Surrogate-model predictions

I4_1/amd ScPO4(110) on R-3m CuCrO2(1-102) was studied in estimated r²SCAN+rVV10, where its ideal work of separation (W_sep) equals 1 J m-2.
Within estimated r²SCAN+rVV10, P6_3/mmc Be(0001) on P4_2/mnm MnF2(101) (remark: this method failed a lab check: work of separation) is found to have an ideal work of separation (W_sep) of 0.9 J m-2.
I4/mmm TaNi2(001) on Cmcm CaAg(111) was studied in estimated r²SCAN+rVV10, where its ideal work of separation (W_sep) equals 2.6 J m-2.
Within estimated r²SCAN+rVV10, Pm-3m YMg(100) on Fm-3m Co2MnSi(110) is found to have an ideal work of separation (W_sep) of 3.1 J m-2.
Within estimated r²SCAN+rVV10, monazite-structured LaPO4(001) covered by Cr(110) (remark: this method failed a lab check: a work of adhesion's change between two substrates) is found to have a separation work of 1.3 J m-2.
Within estimated r²SCAN+rVV10, Pbcn W2C(010) on P6_3/mmc NiAs(10-10) is found to have an ideal work of separation (W_sep) of 2.9 J m-2.
Pm-3n Nb3Sn(100) on P6_3mc ZnO(10-10) was studied in estimated r²SCAN+rVV10 (remark: this method failed a lab check: work of separation), where its ideal work of separation (W_sep) equals 2.4 J m-2.
Within estimated r²SCAN+rVV10, Fm-3m Cu(111) on Fm-3m PtSn2(111) is found to have an ideal work of separation (W_sep) of 1.9 J m-2.
Within estimated r²SCAN+rVV10, Pm-3m VTc(110) on Ima2 Ca2Al2O5(010) (remark: this method failed a lab check: work of separation) is found to have an ideal work of separation (W_sep) of 2 J m-2.
Fm-3m Pt(110) on R-3m As(0001) was studied in estimated r²SCAN+rVV10, where its ideal work of separation (W_sep) equals 2.3 J m-2.
Within estimated r²SCAN+rVV10, P-3m1 Sb2Te(0001) on I-42m Ag2ZnSnS4(001) (remark: this method failed a lab check: work of separation) is found to have an ideal work of separation (W_sep) of 0.5 J m-2.
Pm-3m CoAl(100) on P-4m2 AlInAs2(100) [zincblende (110)] was studied in estimated r²SCAN+rVV10 (remark: this method failed a lab check: work of separation), where its ideal work of separation (W_sep) equals 3.6 J m-2.
Within estimated r²SCAN+rVV10, Pm-3m TiIr3(110) on Pm-3m TbMg(100) is found to have an ideal work of separation (W_sep) of 4.4 J m-2.
P4_2/mnm TiO2(110) on P6_3/m Si3N4(11-20) was studied in estimated r²SCAN+rVV10, where its ideal work of separation (W_sep) equals 2.2 J m-2.
P6_3/mmc BaAgSb(10-12) on F-43m CdTe(110) was studied in estimated r²SCAN+rVV10, where its ideal work of separation (W_sep) equals 0.9 J m-2.
Fm-3m Rh(110) on I4_1/amd Mo2N(101) was studied in estimated r²SCAN+rVV10, where its ideal work of separation (W_sep) equals 5.6 J m-2.
Al-terminated 211 MAX-structured Ti2AlN(0001) covered by Tl(0001) was studied in estimated r²SCAN+rVV10 (remark: this method has passed no lab check, and failed one on pairs that react), where its separation work equals 1.2 J m-2.
Pnma BaCu2S2(001) on Pnma MoO3(100) was studied in estimated r²SCAN+rVV10, where its ideal work of separation (W_sep) equals 0.9 J m-2.
P6/mmm LaCu2(0001) on P2_1/m Ir4Si5(10-1) was studied in estimated r²SCAN+rVV10, where its ideal work of separation (W_sep) equals 3 J m-2.
Pnma SrRuO3(100) on P2_1/c Ca3WO6(010) was studied in estimated r²SCAN+rVV10 (remark: this method failed a lab check: work of separation), where its ideal work of separation (W_sep) equals 3 J m-2.
P-6m2 MoC(10-10) on I-42d ZnSnAs2(100) was studied in estimated r²SCAN+rVV10 (remark: this method failed a lab check: work of separation), where its ideal work of separation (W_sep) equals 1.7 J m-2.
Within estimated r²SCAN+rVV10, Fm-3m K2S(110) on Pm-3m Rb3AuO(110) is found to have an ideal work of separation (W_sep) of 0.4 J m-2.
Pm-3m HoHg(100) on Fm-3m MnSe(100) was studied in estimated r²SCAN+rVV10 (remark: this method failed a lab check: work of separation), where its ideal work of separation (W_sep) equals 2.2 J m-2.
Within estimated r²SCAN+rVV10, P6_3/mmc TiSe(10-10) on Ibam Ba2ZnAs2(010) (remark: this method failed a lab check: work of separation) is found to have an ideal work of separation (W_sep) of 0.5 J m-2.